# Surrogate-model predictions for real and hypothetical materials

Compound & Space group & Functional & Result \\
\hline
BaYCuSeS2 & Cmcm & ML-DFT-r2SCAN & Fröhlich coupling constant α for holes 1.97 \\
hexagonal HfMnCu intermetallic & P-62m & ML-DFT-r2SCAN & d ln M/d ln V 1.02 \\